Surrogate-model predictions for real and hypothetical materials (not first-principles results)

Task: estimate the ML-r2SCAN meta-GGA result for As3PN4 in P63mc.
Answer: mean phonon frequency 435 cm-1

Task: estimate the ML-r2SCAN+U result for VCoLiO4 in No. 14.
Answer: mean phonon frequency 388 cm-1

Task: estimate the ML-r2SCAN+U result for NiRb2F4 in No. 139.
Answer: mean phonon frequency 203 cm-1

Task: estimate the ML-r2SCAN+rVV10 result for Sr5Y2In2Ga6Br36 in I41/a.
Answer: mean phonon frequency 111 cm-1